Estimated by a model fitted to DFT

1. P-421c Pd4S(001) on R-3m LiPb(01-12): surrogate r2SCAN+rVV10 separation work 2.41 J/m2
2. cubic Na(100)/cubic LaPd₃(100): surrogate r2SCAN+rVV10 separation work 1.76 J/m2